Surrogate-model predictions

hexagonal LaZn₅(0001) grown on CsCl-type YbIn(111); surrogate r²SCAN+rVV10; separation work: 2.63 J/m²
rhombohedral Ti₈C₅(011̄2) grown on TaN(112̄0) [P6̄2m]; surrogate r²SCAN+rVV10; separation work: 2.96 J/m²
Au(001)/CoSi₂(110) stack; surrogate r²SCAN+rVV10 (remark: this method has passed no lab check, and failed one on pairs that react); ideal work of separation (W_sep): 2.66 J/m²
P-3m1 MgI2(0001) on F-43m BN(100); surrogate r²SCAN+rVV10; separation work: 0.22 J/m²
hexagonal BaAgSb(0001) grown on monoclinic Nb₂O₅(100); surrogate r²SCAN+rVV10; separation work: 0.78 J/m²
cubic RuS₂(100) grown on γ-Bi₂MoO₆(100); surrogate r²SCAN+rVV10; separation work: 0.81 J/m²
Pd(111)/MoSi₂(101) stack; surrogate r²SCAN+rVV10 (remark: this method has passed no lab check, and failed one on pairs that react); ideal work of separation (W_sep): 4.38 J/m²
C15 NdPt₂(100) grown on cubic AlP(100); surrogate r²SCAN+rVV10 (remark: this method failed a lab check: work of separation); separation work: 3.04 J/m²
hexagonal WS₂(0001) grown on trigonal Cs₂PtC₂(101̄0); surrogate r²SCAN+rVV10; separation work: 0.31 J/m²
rhombohedral PtTe(0001) grown on cubic SrF₂(111); surrogate r²SCAN+rVV10 (remark: this method failed a lab check: work of separation); separation work: 0.34 J/m²
tetragonal Ta₄N₅(100) grown on orthorhombic IrGe(101); surrogate r²SCAN+rVV10; separation work: 2.45 J/m²
cubic Yb(100) grown on cubic ZnGa₂O₄(100); surrogate r²SCAN+rVV10 (remark: this method failed a lab check: work of separation); separation work: 3.01 J/m²
rhombohedral NiS(112̄0) grown on cubic ScAl₃(111); surrogate r²SCAN+rVV10; separation work: 2.14 J/m²
hexagonal NiAs(101̄1) grown on orthorhombic V₂MoO₈(010); surrogate r²SCAN+rVV10 (remark: this method failed a lab check: work of separation); separation work: 1.36 J/m²
cubic CoSi(110) grown on chalcopyrite ZnSnSb₂(110); surrogate r²SCAN+rVV10 (remark: this method failed a lab check: work of separation); separation work: 1.49 J/m²
hexagonal Hf₅Si₃(0001) grown on hexagonal Nb₂AlC(0001); surrogate r²SCAN+rVV10; separation work: 4.66 J/m²
P-3m1 Nd2O2Se(0001) on Pnnm Bi2O2S(021); surrogate r²SCAN+rVV10; separation work: 0.79 J/m²
In(101) on BaO-ended BaTiO3(001) (cubic perovskite structure); surrogate r²SCAN+rVV10 (remark: this method failed a lab check: a work of adhesion's change between two substrates); ideal work of separation (W_sep): 0.49 J/m²
orthorhombic SrGa₂Te₄(010) grown on tetragonal MgF₂(110); surrogate r²SCAN+rVV10; separation work: 0.37 J/m²
Fm-3m AcH2(111) on I4/mcm Hf2Ge(112); surrogate r²SCAN+rVV10; separation work: 1.89 J/m²
orthorhombic FeSe₂(001) grown on hexagonal MoS₂(0001); surrogate r²SCAN+rVV10; separation work: 0.38 J/m²
orthorhombic ScGe(001) grown on tetragonal Si₃Ge(112) [diamond structure (110)]; surrogate r²SCAN+rVV10 (remark: this method failed a lab check: work of separation); separation work: 1.97 J/m²
monoclinic BaTi₂O₅(101̄) grown on tetragonal BaTiO₃(210); surrogate r²SCAN+rVV10; separation work: 1.94 J/m²
hexagonal Zn(0001) grown on orthorhombic InVO₄(010); surrogate r²SCAN+rVV10 (remark: this method failed a lab check: work of separation); separation work: 0.79 J/m²